AlSb<sub>0.125</sub>As<sub>0.875</sub>/ZnTe<sub>0.75</sub>S<sub>0.25</sub> heterojunction on a (001) In<sub>0.375</sub>Ga<sub>0.625</sub>As substrate | ML-HSE06 + SOC (remark: this method failed a lab check) | electron barrier from the first layer into the second 0.22 eV
amorphous S-Ge-Al (39 at.% Ge and 8 at.% Al, balance S) | ML-r2SCAN+D3 (remark: a learned potential made the glass) | formation energy -0.36 eV/atom
Na<sub>3</sub>BN<sub>2</sub> (space group P2<sub>1</sub>/c) | ML-HSE | predicted band gap 3.03 eV
CuCd2GaS4 (space group I-42m), In on Cd's site | an ML model of the study of a defect (r2SCAN, against HSE06's band edges) (remark: further charges may be stable) | defect's formation energy in mid-gap, under the growth that favours it -0.09 eV
Nb<sub>2</sub>NaPS<sub>10</sub> (space group C2/c), Mg substitutional on Na, at the defect's most favorable μ limit | ML-r2SCAN+rVV10 with HSE06 band edges (remark: further charges may be stable) | formation energy with Fermi level in mid gap 1.37 eV
SnMgLi<sub>2</sub>Te<sub>4</sub> (space group I-42m) | ML-r2SCAN+rVV10 | mean lattice thermal conductivity with one isotope of each element at 300 K by the Boltzmann equation in r2SCAN 4.4 W/(m K)
monolayer Sb2Te3 on Fe(110) | ML-r2SCAN+rVV10 with HSE06 band edges (remark: this method failed a lab check) | electron barrier -0.25 eV
Ca3Mn2O7 (space group P21/m) | ML-r2SCAN+U | electronic permittivity 5.99